Estimates for ideal, clean interfaces

film of Nb₂B₃(010) [Cmcm] on NbC(100) [Fm-3m]
functional: ML-predicted r²SCAN+rVV10
work of interfacial separation: 5.17 J m-2